{"compound": "orthorhombic AuPtFe4", "space_group": "Cmmm, #65", "method": "ML-r²SCAN", "predicted VBM–CBM gap [eV]": 0.0}
{"compound": "BaMgGa2Si", "space_group": "Imm2", "method": "ML-r²SCAN", "predicted VBM–CBM gap [eV]": 0.0}
{"compound": "orthorhombic Zr7NiS16", "space_group": "Amm2, #38", "method": "ML-rev-vdW-DF2", "predicted VBM–CBM gap [eV]": 0.0}
{"compound": "orthorhombic Nb2ZrO6", "space_group": "Pnma, #62", "method": "ML-r2SCAN+U", "predicted VBM–CBM gap [eV]": 0.5}